Estimated by a model fitted to DFT

With estimated r2SCAN+rVV10, we obtain for P63/mmc TiSe(10-10) on Fddd RuAl2(101) (remark: this method failed a lab check: work of separation) a work of separation of 1.75 J/m².